2L-HfNI by ML-r2SCAN+rVV10 (remark: this method failed a lab check) -> ideal work of separation 0.28 J/m^2
2L-BrS2 by ML-r2SCAN+rVV10 (remark: this method failed a lab check) -> ideal work of separation 0.23 J/m^2
2L-GeIrTe4 by ML-r2SCAN+rVV10 (remark: this method failed a lab check) -> ideal work of separation 0.53 J/m^2
2L-NbOsSe4 by ML-r2SCAN+rVV10 (remark: this method failed a lab check) -> ideal work of separation 0.37 J/m^2
2L-CuSe2Cl by ML-r2SCAN+rVV10 (remark: this method failed a lab check) -> ideal work of separation 0.28 J/m^2
2L-V2Se by ML-r2SCAN+rVV10 (remark: this method failed a lab check) -> ideal work of separation 0.49 J/m^2
bilayer MnBi2Te4 by ML-r2SCAN+rVV10 (remark: this method failed a lab check) -> ideal work of separation 0.30 J/m^2
2L-Nb2PdS6 by ML-r2SCAN+rVV10 (remark: this method failed a lab check) -> ideal work of separation 0.35 J/m^2
2L-Mg2Al2Te5 by ML-r2SCAN+rVV10 (remark: this method failed a lab check) -> ideal work of separation 0.23 J/m^2
2L-CrSbS4 by ML-r2SCAN+rVV10 (remark: this method failed a lab check) -> ideal work of separation 0.27 J/m^2
bilayer NbF4 by ML-r2SCAN+rVV10 (remark: this method failed a lab check) -> ideal work of separation 0.43 J/m^2
bilayer BiSbS3 by ML-r2SCAN+rVV10 (remark: this method failed a lab check) -> ideal work of separation 0.28 J/m^2
bilayer Nb2CS2 by ML-r2SCAN+rVV10 (remark: this method failed a lab check) -> ideal work of separation 0.38 J/m^2
2L-TaMoTe4 by ML-r2SCAN+rVV10 (remark: this method failed a lab check) -> ideal work of separation 0.37 J/m^2
2L-VOS2 by ML-r2SCAN+rVV10 (remark: this method failed a lab check) -> ideal work of separation 0.34 J/m^2
bilayer CdSeO3(H2O) by ML-r2SCAN+rVV10 (remark: this method failed a lab check) -> ideal work of separation 0.26 J/m^2
2L-Lu2CCl2 by ML-r2SCAN+rVV10 (remark: this method failed a lab check) -> ideal work of separation 0.24 J/m^2
2L-NbOBr2 by ML-r2SCAN+rVV10 (remark: this method failed a lab check) -> ideal work of separation 0.23 J/m^2
2L-Ni2SbSe2 by ML-r2SCAN+rVV10 (remark: this method failed a lab check) -> ideal work of separation 0.49 J/m^2
2L-HfSeTe by ML-r2SCAN+rVV10 (remark: this method failed a lab check) -> ideal work of separation 0.29 J/m^2
2L-Pb2Sb2S5 by ML-r2SCAN+rVV10 (remark: this method failed a lab check) -> ideal work of separation 0.30 J/m^2
2L-AgPt3NH4Cl by ML-r2SCAN+rVV10 (remark: this method failed a lab check) -> ideal work of separation 0.49 J/m^2
2L-AgCN2H3 by ML-r2SCAN+rVV10 (remark: this method failed a lab check) -> ideal work of separation 0.36 J/m^2
bilayer BiTe2Br2 by ML-r2SCAN+rVV10 (remark: this method failed a lab check) -> ideal work of separation 0.24 J/m^2
bilayer Sb4Te3Se3 by ML-r2SCAN+rVV10 (remark: this method failed a lab check) -> ideal work of separation 0.31 J/m^2
2L-SnTeS by ML-r2SCAN+rVV10 (remark: this method failed a lab check) -> ideal work of separation 0.27 J/m^2
2L-SiH by ML-r2SCAN+rVV10 (remark: this method failed a lab check) -> ideal work of separation 0.16 J/m^2
2L-PdS2 by ML-r2SCAN+rVV10 (remark: this method failed a lab check) -> ideal work of separation 0.40 J/m^2
2L-MgSnTe3 by ML-r2SCAN+rVV10 (remark: this method failed a lab check) -> ideal work of separation 0.28 J/m^2
2L-TaOsS4 by ML-r2SCAN+rVV10 (remark: this method failed a lab check) -> ideal work of separation 0.36 J/m^2
2L-HfMnTe by ML-r2SCAN+rVV10 (remark: this method failed a lab check) -> ideal work of separation 0.42 J/m^2
2L-IrNiS4 by ML-r2SCAN+rVV10 (remark: this method failed a lab check) -> ideal work of separation 0.65 J/m^2